Approximate values: calculated results with some random noise added.

What does approximate r2SCAN+rVV10 give for the work of separation of the La(001)/GaN(11−20) (wurtzite type) interface (remark: this method failed its lab check)? 2.85 J/m².
Within the approximate HSE06 hybrid DFT approximation, the binding energy (positive if they attract) (Si_Al(+1) + H_i(-1) → Si_Al–H_i(0)) for the Si-H pair (Si_Al–H_i) in rhombohedral LaAlO3 takes the value about 0.07 eV.
Density functional theory with approximate LDA (VASP, on a learned potential's structure, mesh ang: 32) puts the segregation energy per defect for a Ru (10-13) grain boundary with C at interstitial site 1 and O at interstitial site 2 at -0.90 eV.
For reference, the approximate r2SCAN meta-GGA transition level above valence band (+3/+1) for Cl on Te's site next to a vacancy of Te in zinc-blende CdTe (F-43m) (remark: the host may rearrange around Cl_Te–v_Te(+1)) is about 0.44 eV.
[approximate r2SCAN+rVV10] The work of separation for cubic CdS(100)/monoclinic Al2O3(100) is about 0.85 J/m².
System: Ir solute in Ta at 550 K; functional: approximate r2SCAN meta-GGA; free energy of segregation to grain boundaries: about -0.2 eV.
Question: For the Ga-N pair (GaHf–NO) in monoclinic HfZrO4 (Pc, atomically ordered alloy), what is the lowest energy found relative to the nearest pair (charge -2, 4.43 Å apart) in approximate r2SCAN meta-GGA? Answer: -0.03 eV.
Result for the C-F pair (CO–FO) in orthorhombic HfO2 (Pca21), approximate r2SCAN meta-GGA level, lowest energy found relative to the nearest pair (charge -1, 3.91 Å apart): 0.1 eV.
Question: For Ge on (111) Si with Be substitution for either Ge or Si at the interface (2D concentration of 1.95×10¹⁴ atoms per cm²), what is the partition energy (inside Ge less inside Si) in approximate HSE06 hybrid DFT? Answer: -1.58 eV.
Here the hole barrier for a Rh(110)/Bi4Si3O12(110) stack (remark: this method failed a lab check: a barrier's change between two metals on one substrate) is given by approximate r2SCAN+rVV10 with HSE06 band edges as about 2.6 eV.
Approximate r2SCAN+rVV10 puts the unrelaxed work of separation for the Ag(110)/ML antimonene contact at 0.91 J/m².
Note on F on C's site next to P on C's site in 4H-SiC (P63mc): binding energy (positive if they attract) (between neutral defects) with approximate HSE06 hybrid DFT is about 1.6 eV.
Note on Ca migration by the interstitial mechanism in ZrSiO4 (I41/amd, zircon-type, charge +2): upper bound on the migration barrier (in all three dimensions) with approximate r2SCAN meta-GGA is 1.90 eV.
Result for P for Ge in plane 3 (site 2, with 3 Ge and 1 Si as neighbours) at a contact of amorphous Ni0.50(Si,Ge)0.50 on Si0.5Ge0.5, sample 3, approximate r2SCAN (VASP, unrelaxed, k points: 4) level, shift of the electron barrier: -0.40 eV.
In the case of the BaTiO3/Ag0.5K0.5NbO3 heterojunction, pseudomorphic on BaTiO3(001), the hole barrier from the first layer into the second from approximate dielectric-dependent hybrid + SOC is about -0.19 eV.
